Predictions of a model fitted to DFT for real and hypothetical materials.

Calculations on non-crystalline Te-Se-Ge-Ga (18 at.% Se, 11 at.% Ge and 7 at.% Ga, balance Te) with ML-r2SCAN+rVV10 (remark: a learned potential made the glass) yield a density of 5.3 g/cm³.
Calculations on Au5SbSi (P4/mmm, tetragonal) with ML-DFT-HSE06 yield an estimated band gap of 0.0 eV.
With ML-r2SCAN+rVV10 with HSE06 band edges, we obtain for C2/m TaSb2(001) on P63mc AlN(10-10), fit 3 (remark: this method failed a lab check) an electron barrier of 2.4 eV.
Calculations on Ga3InLi4S4Te4 (P-1, triclinic) with ML-r2SCAN+rVV10 yield a shear modulus of 15 GPa.